# Properties predicted by machine learning for known or invented materials

[ML-HSE06 + SOC] gallium arsenide/ZnTe₀.₄₃₇₅S₀.₅₆₂₅ heterojunction (substrate: GaAs(001)) (remark: this method failed a lab check): valence band discontinuity ΔE_v (positive if higher in GaAs) = 0.44 eV
[an ML model of a dielectric-dependent hybrid + SOC] YAl0.5Sc0.5O3/AgNbO3 on SrHfO3(001) (remark: this method failed a lab check): valence band discontinuity ΔE_v (positive if higher in YAl₀.₅Sc₀.₅O₃) = -0.89 eV